| formula | space group | functional | electronic permittivity |
|---|---|---|---|
| Mg2VO3 | P21/m | ML-r2SCAN meta-GGA | 3.96 |